Surrogate-model predictions

1. β-Ga2O3, Al on the Ga site next to Fe replacing a Ga atom: ML-HSE06 (remark: shallow levels aren't counted) 0/-1 thermodynamic level (from VBM) 3.78 eV
2. hafnon (HfSiO4), nearest-neighbor pair of a N atom occupying an O site and Ga replacing a Si atom: surrogate HSE06 (remark: shallow levels aren't counted) energy of the -1/-2 transition above the valence band top 3.45 eV
3. β-Si3N4 (P63/m), nearest-neighbour pair of substitutional O on the N site and the Be_Si substitutional defect: ML-predicted HSE06 (remark: shallow levels aren't counted) -1/-3 level relative to the VBM 5.64 eV
4. monoclinic ZrO2 (P21/c), N substituting for O as a nearest neighbour of the Ba_Zr substitutional defect: ML-estimated HSE06 (remark: shallow levels aren't counted) E(+3/+2) − E_VBM 1.51 eV
5. α-Al2O3, complex of substitutional Re on the Al site and the Hf_Al substitutional defect at nearest-neighbour separation: ML-predicted HSE06 (remark: shallow levels aren't counted) (+2/+1) level measured from the valence band maximum 3.88 eV
6. zinc-blende GaP, Ge on Ga's site next to a vacancy of Ga: ML-predicted HSE06 (remark: shallow levels aren't counted) 0/-1 thermodynamic level (from VBM) 0.51 eV
7. rock-salt MgO, Sn at a site normally held by Mg adjacent to Sc occupying one Mg site: ML-HSE06 (remark: shallow levels aren't counted) thermodynamic charge transition level (+1/0) from the valence band 5.88 eV
8. wurtzite ZnO, Ca at a site normally held by Zn in the first coordination shell of Ti substituting for Zn: estimated HSE06 (remark: shallow levels aren't counted) +2/+1 charge-state transition energy above the VBM 2.35 eV